Task: estimate the ML-r2SCAN result for Zr6AuSn (P4/mbm).
Answer: cohesive energy 5.47 eV/atom

Q: What does ML-r2SCAN give for CoPd6Pt (P4/mmm)?
A: The cohesive energy is 4.40 eV/atom.

Q: What does ML-r2SCAN give for NaYGe28Te6Se24 (P1)?
A: The cohesive energy is 3.34 eV/atom.

Q: What does ML-r2SCAN+rVV10 give for Sn2PTe2 (R-3m)?
A: The cohesive energy is 3.21 eV/atom.

Q: What does ML-r2SCAN+rVV10 give for LaPaZrS6 (P-31c)?
A: The cohesive energy is 5.95 eV/atom.

Task: estimate the ML-r2SCAN result for RbBeN (I41/acd).
Answer: cohesive energy 3.72 eV/atom

Q: What does ML-r2SCAN give for Ca2Ni4SnAs3 (P-4m2)?
A: The cohesive energy is 4.09 eV/atom.

Task: estimate the ML-r2SCAN result for SrCa3Sb (P63/mmc).
Answer: cohesive energy 2.65 eV/atom